Machine-learning estimates, not calculations

Task: estimate the ML-predicted r2SCAN+rVV10 result for Ni (100) [Fm$\bar{3}$m] on a SrCuAs (10$\bar{1}$0) [P6$_3$/mmc] substrate (remark: this method failed a lab check: work of separation).
Answer: work of separation 1.77 J/m²

Q: What does ML-predicted r2SCAN+rVV10 give for Ta$_2$AlC (0001) [P6$_3$/mmc] on an YSF (0001) [P6$_3$/mmc] substrate (remark: this method failed a lab check: work of separation)?
A: The work of separation is 1.3 J/m².

Q: What does ML-predicted r2SCAN+rVV10 give for BaAgSb (10$\bar{1}$0) [P6$_3$/mmc] on a ScTaO$_4$ (010) [P2/c] substrate?
A: The work of separation is 0.61 J/m².

Q: What does ML-predicted r2SCAN+rVV10 give for Ir (111) [Fm$\bar{3}$m] on a NdCd (110) [Pm$\bar{3}$m] substrate?
A: The work of separation is 3.89 J/m².